Ac2Cs2O10Ti3 [#139] by ML-r2SCAN meta-GGA => hole mass 3.3 m_e
AlIn2O6Zn [#1], T/K = 300 by ML-r2SCAN+U => isotopically pure lattice thermal conductivity 5.9 W/(m K)